Rough figures, taken from calculations and perturbed at random

crystal, space group, system, method, binding energy (positive if they attract) (La_Hf(-1) + Si_Hf(+1) → La_Hf–Si_Hf(0)) [eV]
HfO2, Pca21, La replacing a Hf atom paired with a Si atom occupying a Hf site, approximate HSE06, 0.7